# Properties predicted by machine learning (not calculations)

Zn3Co5Sn2Ir30 [R3m, No. 160]; ML-r²SCAN; shear modulus: 144 GPa